Machine-learning estimates, not calculations

La2O3 in P-3m1, +3 state of the interstitial Cl atom, hexagonal by ML-predicted HSE06 → diffusion barrier 1.68 eV
HfO2 in P21/c, interstitial W, q = +1, monoclinic by surrogate HSE06 → hopping barrier for long-range diffusion 3.17 eV
In2O3, C in interstitial configuration in charge state 0, bixbyite by surrogate r2SCAN → migration barrier 2.18 eV
bcc Nb, interstitial B atom by ML-estimated r2SCAN → energy barrier for diffusion (excluding formation) 0.94 eV